Values estimated by a neural network

Calculations on a-HfO₂ on a WS₂ monolayer substrate with ML-r²SCAN with hybrid band edges (remark: a learned potential made the glass; this method failed a lab check) yield an electron barrier of 1.92 eV.